Surrogate-model predictions

- cubic CoGa(110)/MgCu2-type YNi<sub>2</sub>(100) stack: ML-r2SCAN+rVV10 work of separation 3.19 J/m²
- hexagonal Pt<sub>2</sub>Si<sub>3</sub>(0001)/B2 LiTl(100) stack: ML-r2SCAN+rVV10 work of separation 2.05 J/m²
- I4/mcm Hf2Si(101) on Fm-3m YSe(100): ML-r2SCAN+rVV10 work of separation 1.88 J/m²
- hexagonal close-packed Os(10-10)/rhombohedral Sb<sub>2</sub>Te<sub>3</sub>(0001) stack: ML-r2SCAN+rVV10 (remark: this method failed a lab check: work of separation) work of separation 1.81 J/m²
- A15 W(111)/rhombohedral RbSmO<sub>2</sub>(0001) stack: ML-r2SCAN+rVV10 (remark: this method failed a lab check: work of separation) work of separation 0.63 J/m²
- 3C-Ag(100)/rhombohedral Sb<sub>2</sub>Te<sub>3</sub>(0001) stack: ML-r2SCAN+rVV10 (remark: this method failed a lab check: work of separation) work of separation 0.9 J/m²
- tetragonal Mo<sub>3</sub>B<sub>2</sub>(201)/orthorhombic V<sub>3</sub>B<sub>4</sub>(001) stack: ML-r2SCAN+rVV10 work of separation 4.77 J/m²
- Fm-3m NaBr(100) on I-42d CdSnAs2(100): ML-r2SCAN+rVV10 work of separation 0.19 J/m²
- face-centered cubic Ac(100)/body-centered cubic Mo(110) stack: ML-r2SCAN+rVV10 work of separation 2.72 J/m²
- trigonal HfTe<sub>2</sub>(0001)/hexagonal Ti(10-11) stack: ML-r2SCAN+rVV10 work of separation 1.7 J/m²
- tetragonal HfH<sub>2</sub>(101)/tetragonal Sn(101) stack: ML-r2SCAN+rVV10 work of separation 1.89 J/m²
- fluorite-type PtIn<sub>2</sub>(110)/tetragonal NbTe<sub>4</sub>(100) stack: ML-r2SCAN+rVV10 work of separation 0.89 J/m²